Surrogate-model predictions for possibly hypothetical materials (not simulated directly).

At the ML-hybrid DFT (HSE06) level, the (110) surface plane of Gd2Ag2SeS3 (Cm) (from the bulk band edges) shows an ionization potential (IP) of 5.61 eV.
At the ML-PBEsol+U level, LaNd2Zr2TaO9 (I4/mmm) shows a static dielectric constant of 31.6.
According to ML-DFT (r2SCAN), the (110) surface plane of Pd2Sr3 (Cmcm) has a γ_surf of 0.57 J/m².
At the ML-r²SCAN+rVV10 level, LaPrAs (I4/mmm) shows a ΔEf of -1.17 eV per atom.
At the ML-r²SCAN+rVV10 level, rhombohedral MoS2(0001) covered by monoclinic Ta2Te3(20-1) (remark: this method failed a lab check) shows a work of separation of 0.27 J/m².
At the ML-r²SCAN with HSE06's shift level, a-Ge29Sb36Se12Te23 (remark: a learned potential made the glass; this method failed a lab check) shows a predicted Tauc band gap of 0.35 eV.
According to ML-DFT (r2SCAN), La9Sn4BiIrRu3 (R3m) has a bulk elastic modulus of 64 GPa.
At the ML-DFT (r2SCAN) level, TaVAl (Amm2) shows a plasma energy ħω_p of 1.77 eV.